These calculated values have been blurred a little, so none is exact

wurtzite GaN, 1NN complex of one O atom in place of a host N atom with C substituting for Ga; approximate HSE06; transition level above valence band (+2/+1): 2.41 eV
θ-Al2O3, complex of a Si_Al substitution and the oxygen vacancy; approximate HSE06; ε(+1/0) − E_V: 6.2 eV